Estimates from a network trained on simulations for materials that may not exist.

Zr₃Sn₂Se₈ (space group C2/m), substitutional Nb impurity at the Zr site
functional: ML-DD-RSH-CAM
remark: further charges may be stable
(0/-) charge transition level below the CBM: 0.2 eV

WSe2 (space group P63/mmc), Sb on Se's site
functional: ML-DD-RSH-CAM
remark: further charges may be stable
(0/-) charge transition level below the CBM: 1.4 eV

Sr2YGaS5 (space group Cmc21), Ga on Y's site
functional: ML-DD-RSH-CAM
remark: further charges may be stable
(0/-) charge transition level below the CBM: 0.5 eV

CaMg₂As₂ (space group P-3m1), substitutional Pt impurity at the Mg site
functional: ML-DFT-HSE06
remark: further charges may be stable
(0/-) charge transition level below the CBM: 1.0 eV